At the ML-r2SCAN meta-GGA level, YTe on Si(001), with segregated Ir shows an interfacial energy of 0.2 J/m^2.